All results below come from a machine-learned surrogate that estimates what the named method would give; none is a calculation or measurement. Some random noise has been added.

The ML-HSE06 value of the pair binding energy for neutral pair from neutral constituents (> 0 is attractive) for F on O's site next to P on Hf's site in HfSiO4 (I41/amd) is 2.7 eV.
The ML-HSE06 functional places the binding energy (positive if they attract) (between neutral defects) for Li on Ce's site next to interstitial Ta in ceria (CeO2) (Fm-3m) at 6.5 eV.
For a defect pair of interstitial scandium and tin substituting for gallium (Sc_{i}–Sn_{Ga}) in GaSb, the binding energy (neutral pair from neutral constituents, > 0 is attractive) at the ML-HSE06 level of theory is -0.4 eV.
The relaxed separation work that ML-r²SCAN assigns to an overlayer of Sb(0001) on S-terminated 211 MAX-type Ti₂SC(0001) with Mg at 1.14 monolayer coverage at the buried interface (remark: not checked against measurements) is about 1.1 J m-2.
For the complex binding energy (energy cost of separating the pair) for neutral pair from neutral constituents of a complex of a molybdenum interstitial and a zinc interstitial in diamond cubic elemental silicon, ML-HSE06 yields 0.8 eV.
Q: What is the ML-HSE06 Eb for neutral pair from neutral constituents (positive means attraction) for a defect pair of a vanadium interstitial and Na incorporated on the Ga sublattice in GaP? A: 2.9 eV.
For reference, the ML-HSE06 binding energy E_b (isolated defects minus complex) for neutral defects for an O–Sb defect pair (Oᵢ–Sb(Ge)) in diamond-cubic germanium is about 0.5 eV.
The ML-HSE06 value of the binding energy of the complex (energy cost of separating the pair) for neutral pair from neutral constituents for the arsenic–hydrogen complex (As_O–H_O) in quartz (SiO2) (P3_221, #154) is 0.71 eV.
The work of adhesion (energy per area to part the interface into relaxed surfaces, leaving the impurity where the energy is lower) that ML-r2SCAN+rVV10 assigns to the Pd(001)/wurtzite-type ZnO(101̄0) stack with 9.5e14 S atoms per square centimetre between the layers (remark: this method failed a lab check: a work of adhesion's change between two substrates) is 0.6 J m-2.
As for Ag(001)/Ti-terminated Mn5Si3-type Ti₅Si₃(0001) with C at an areal density of 10.5 nm^-2 between film and substrate (remark: not checked against measurements), the impurity-modified work of separation with ML-r²SCAN comes out at 0.9 J m-2.
We report the ML-r²SCAN work of separation after relaxation for W(110) deposited over N at 1.00 monolayer coverage on B-type pentoxide-type Nb₂O₅(111) (remark: not checked against measurements) as 0.0 J m-2.
For a nearest-neighbor Bi_O–Hf_i pair in α-SnO (P4/nmm), the association energy (neutral pair from neutral constituents, isolated defects minus complex) at the ML-HSE06 level of theory is 0.04 eV.
For the relaxed work of adhesion for Mo(110) bonded to N-terminated ε-Fe2N-type Ta₂N(112̄1) with Cl at 0.38 monolayer coverage in between (remark: this method has passed no lab check, and failed one on pairs that react), the ML-r2SCAN+rVV10 value is 0.46 J m-2.
For the (Te_C + Mg_Si) complex in 4H-SiC, the ML-HSE06 pair binding energy for neutral defects (> 0 is attractive) is about 4.5 eV.
The predicted interfacial segregation energy for an extra Cl atom between lattice sites at the SiGe(001) face beneath a layer of Pb (remark: an idealized interface), using ML-r²SCAN, is -4.0 eV.
